Approximate values from a learned model for real and hypothetical materials:

1. orthorhombic (AgO2)8(PBrF5)(PF6)7 [Amm2]: ML-HSE06+D3 estimated electronic band gap 2.1 eV
2. monoclinic Na2(NH3)H2 [Cm]: ML-r²SCAN+rVV10 K0 17 GPa